Estimates, from a fitted model

Columns: ML-estimated highest zone-centre phonon frequency [cm⁻¹]; ML-estimated volume per atom [Å³/atom]; ML-estimated thermal conductivity λ [W/(cm K)]; ML-estimated bulk modulus K [GPa]; ML-estimated formation enthalpy per atom [eV/at.]
AsKO₅Sr₂ is 864, 15.57, 0.0174, 64, -2.6
Se₆Si₂Sr₃ is 447, 27.5, 0.0123, 39.1, -1.6
Mo₀.₂₅S₀.₇₅O₃ is 1454, 13.74, 0.0280, 17.6, -1.4
CF₁₅IO₂W₂ is 1389, 15.00, 0.0078, 14.8, -2.2
rhombohedral InCd₂S₄ (indium cadmium sulfide) (R-3) is 352, 23.4, 0.0194, 59, -0.73
Ho₂FeScO₆ (holmium iron scandium oxide) is 681, 11.86, 0.0358, 177, -3.4
Ca₂CdTe₃ (calcium cadmium telluride) is 194, 31.3, 0.0101, 37.3, -1.3
SrMgZnN₂ (strontium magnesium zinc nitride) is 607, 14.42, 0.0396, 99, -0.71
Cl₂Cr₄O₅ is 693, 13.44, 0.086, 61, -2.1
SmSc3Cl12 is 361, 27.5, 0.0133, 20.0, -2.5
MgLaGaO₄ (magnesium lanthanum gallium oxide) is 717, 12.23, 0.0337, 141, -3.1
Ho₂OS₂ is 484, 19.08, 0.0260, 102, -3.0
La₂Re₄O₁₁ (lanthanum rhenium oxide) is 734, 12.72, 0.0409, 149, -2.3
Lu₂Zr₃N₆ (lutetium zirconium nitride) is 710, 12.91, 0.0462, 186, -1.9
Ba₂₁BeGe₄N₂₀ is 795, 22.2, 0.0111, 55, -0.78
RbPdNO is 1267, 20.1, 0.0377, 34.1, -0.58
rhombohedral PdNiO₂ (palladium nickel oxide) (R-3m) is 644, 10.56, 0.60, 180, -1.0
Gd₀.₉₆V₀.₀₄H₂NO₅ is 2786, 10.20, 0.0157, 55, -1.6
RbCrO2 is 565, 13.10, 0.0366, 129, -2.1
AlCRb is 681, 20.1, 0.097, 52, 0.04
Fe₂Os₃O₈ (iron osmium oxide) is 680, 10.71, 0.111, 229, -1.2
SrCu₂S₂ (strontium copper sulfide) is 287, 18.63, 0.0156, 71, -1.1
Mn₂.₈Co₀.₂TeO₆ is 736, 11.97, 0.0330, 133, -1.8